Estimates, from a fitted model

Columns: ML-estimated static dielectric constant; ML-estimated average atomic volume [Å³]
Ba3O6RhY 16 16.0
K2O8SrW2 7.6 17.1
TaSiBiO6 56 13.2
AsO3Y 13 13.9
GdGeLiO4 11 12.2
Ba2YTa0.5Nb0.5Ce0.016O6.032 40 15.1
Ba5Ta3SbO15 23 14.5
YTb3N4 51 14.9
HfMgO8Ta2 22 11.5
Ti0.7Bi12Si0.3O20 47 15.8
Al3Cl13CsTl3 8 31
Na3O4Ta 11 12.2
Pb0.03Sr0.97O2 13 14.1
O6PTbTi 16 11.9
Ba6O28Ta3V4Y3 17 15.5
YHfH3S5 14 18.9
Al0.84In0.16N 10 11.1
O7Pd2S3Sm4 16 15.5
LiZnSbO4 10 10.9
HNbO5Si (space group C2/c) 17 11.4
Sr0.96Ba0.96Nd0.04Ce0.04MgGe2O7 10 14.8
Na0.25Ag0.75Ti2BiO6 170 11.9
FBr 4.6 22
KH3C3SN2O3 5.0 12.4
Ca2LuO4 19 13.9
O7Pr2Tc2 20 12.7
Co1.31Al1.69O4 9 9.6
Ba2TbTa0.8Nb0.2Ce0.018O6.036 37 15.2
La2NiO6Si 18 11.6
Te3MoS6 21 25
Ba3Cl19Cr2I3Li10 7.5 24
Cl2Dy2O5Sr3 15 18.3